Output of a DFT surrogate (not calculations):

Calculations on Zr₄MoNi [F-43m, cubic] with ML-r²SCAN yield a reflectance (550 nm) of 58.6 %.

Calculations on TaPdAu₄ [P1, triclinic] with ML-r²SCAN yield a reflectance (550 nm) of 53.0 %.

Calculations on La3Pd2 [P-62c] with ML-r²SCAN yield a reflectance (550 nm) of 56.6 %.

Calculations on YTa3Ru4 [R-3m] with ML-r²SCAN yield a reflectance (550 nm) of 53.6 %.

Calculations on Y₅NiZn₄ [P4/mmm, tetragonal] with ML-r²SCAN yield a reflectance (550 nm) of 45.7 %.

With ML-r²SCAN, we obtain for Y2Ir3Al5 [Cmc21] a reflectance (550 nm) of 49.7 %.

With ML-r²SCAN, we obtain for CaYAl₅InAu₁₄ [F-43m, cubic] a reflectance (550 nm) of 66.1 %.

Calculations on GaTiRh2 [P4/mmm] with ML-r²SCAN yield a reflectance (550 nm) of 48.0 %.

Calculations on FeNi₅Ge₂ [Immm, orthorhombic] with ML-r²SCAN yield a reflectance (550 nm) of 59.2 %.

Calculations on NiZr₁₂Al₃ [P4/mmm, tetragonal] with ML-r²SCAN yield a reflectance (550 nm) of 58.0 %.

Calculations on Mg₅N₆ [P6₃/mcm, hexagonal] with ML-r²SCAN yield a reflectance (550 nm) of 33.9 %.

Calculations on Ag₆Ga₂Al₃ [R-3m, rhombohedral] with ML-r²SCAN yield a reflectance (550 nm) of 78.2 %.

With ML-r²SCAN, we obtain for Pd₆Ga₂Fe [P-62m, hexagonal] a reflectance (550 nm) of 59.1 %.

With ML-r²SCAN, we obtain for Sr₂Pt₂Pd [Immm, orthorhombic] a reflectance (550 nm) of 43.0 %.

With ML-r²SCAN+rVV10, we obtain for Zr₉VCr₆Te₃₂ [R-3m, rhombohedral] a reflectance (550 nm) of 35.7 %.

With ML-r²SCAN, we obtain for Sc₃InGa₅Ni₃ [Fmmm, orthorhombic] a reflectance (550 nm) of 51.2 %.

Calculations on ordered Hf₀.₅Zr₁.₅SnC [P3m1, trigonal] with ML-r²SCAN yield a reflectance (550 nm) of 47.7 %.

With ML-r²SCAN, we obtain for Ba₃Ga₂Co₃Sn₂Pt₃ [Cmm2, orthorhombic] a reflectance (550 nm) of 49.1 %.

Calculations on SrSc₂Bi₂ [P4/mbm, tetragonal] with ML-r²SCAN+rVV10 yield a reflectance (550 nm) of 41.2 %.

Calculations on Nb₁₂Sn₉Ir₂W₆ [P2₁3, cubic] with ML-r²SCAN yield a reflectance (550 nm) of 54.9 %.

With ML-r²SCAN, we obtain for BaMgGa [Pnma, orthorhombic] a reflectance (550 nm) of 52.9 %.

With ML-r²SCAN+rVV10, we obtain for Ac₆AlSe₅ [C2/m, monoclinic] a reflectance (550 nm) of 26.4 %.

With ML-r²SCAN+rVV10, we obtain for Y₄HfTeSe₂ [P2/m, monoclinic] a reflectance (550 nm) of 40.0 %.

With ML-r²SCAN, we obtain for Si₂Bi₅Pd₅Au₁₇ [C2/m, monoclinic] a reflectance (550 nm) of 63.7 %.